Surrogate-model predictions

At the surrogate HSE06 level, N on O's site next to interstitial F in wurtzite ZnO (P63mc) shows a binding energy for N_O(-1) + F_i(-1) → N_O–F_i(-2) of -0.55 eV.

According to surrogate HSE06, Y_Si–V_Si pair [+1] in 3C-SiC has a hopping barrier for long-range diffusion of 6.82 eV.